Predictions of a model fitted to DFT for possibly hypothetical materials

With ML-DFT (r2SCAN), we obtain for SiSnSbP [R-3m] a Debye temperature from the mean phonon frequency of 368 K.